Estimated by a model fitted to DFT

| Formula | Symmetry | System | Method | Remark | Result |
|---|---|---|---|---|---|
| gallium(III) arsenide | - | chlorine dopant on an arsenic site complexed with a silicon dopant on a gallium site | ML-hybrid DFT (HSE06) | shallow levels aren't counted | (+/−) charge transition level above the VBM 1.23 eV |
| wurtzite beryllia | - | niobium dopant on a beryllium site complexed with a copper interstitial defect | ML-predicted hybrid DFT (HSE06) | - | pair binding energy (energy released on pairing) for (Nb_Be–Cu_i)^{2+} from Nb_Be^{+} + Cu_i^{+} -0.07 eV |
| hexagonal lanthanum(III) oxide | No. 164 | carbon dopant on an oxygen site complexed with a sulfur dopant on an oxygen site | surrogate hybrid DFT (HSE06) | shallow levels aren't counted | (2+/+) charge transition level below the CBM 2.27 eV |
| GeO2 | P42/mnm | vanadium migration by the interstitial mechanism, rutile, charge +3 | estimated hybrid DFT (HSE06) | - | migration barrier 1.05 eV |
| aluminium nitride | - | chlorine dopant on a nitrogen site complexed with a vacant aluminum site | ML-hybrid DFT (HSE06) | shallow levels aren't counted | (2+/+) charge transition level below the CBM 4.76 eV |
| aluminium arsenide | - | migration of the germanium interstitial, doubly positive | estimated DFT (r2SCAN) | - | migration barrier 1.23 eV |
| alpha-quartz SiO2 | P3221 | Al on Si's site next to a vacancy of Si | ML-hybrid DFT (HSE06) | - | pair binding energy (energy released on pairing) for Fermi level at the valence band maximum 2.44 eV |
| tetragonal zirconium oxide | - | migration of the sulfur interstitial, doubly positive | estimated hybrid DFT (HSE06) | - | migration barrier 1.4 eV |
| hafnium dioxide | No. 29 | silicon dopant on an oxygen site complexed with an iron interstitial defect | ML-estimated hybrid DFT (HSE06) | shallow levels aren't counted | (8+/6+) charge transition level above the VBM 1.78 eV |
| diamond-cubic Ge | Fd-3m | Au on Ge's site next to interstitial Cl | estimated hybrid DFT (HSE06) | - | pair binding energy (energy released on pairing) for Fermi level at the conduction band minimum 1.07 eV |
| zinc-blende InP | F-43m | Al on In's site next to F on P's site | ML-hybrid DFT (HSE06) | - | pair binding energy (energy released on pairing) for neutral defects 0.36 eV |
| θ-aluminium oxide | - | arsenic dopant on an oxygen site complexed with a potassium dopant on an aluminum site | surrogate hybrid DFT (HSE06) | - | pair binding energy (energy released on pairing) for (As_O–K_Al)^{+} from As_O^{+} + K_Al^{0} 4.17 eV |
| bixbyite yttrium(III) oxide | - | vacancy-assisted diffusion of substitutional iodine on oxygen sites, triply positive | ML-predicted DFT (r2SCAN) | - | migration barrier 2.22 eV |
| diamond cubic Si | Fd-3m | Bi on Si's site next to interstitial Fe | surrogate hybrid DFT (HSE06) | - | pair binding energy (energy released on pairing) for Fermi level at the conduction band minimum 0.09 eV |
| hafnium zirconate | No. 7 | lanthanum dopant on a zirconium site complexed with a copper interstitial defect, compositionally ordered alloy | surrogate hybrid DFT (HSE06) | shallow levels aren't counted | (+/0) charge transition level above the VBM 2.47 eV |
| ZrSiO4 | I41/amd | Ga on O's site next to Mg on Si's site | ML-predicted hybrid DFT (HSE06) | - | pair binding energy (energy released on pairing) for neutral defects 5.59 eV |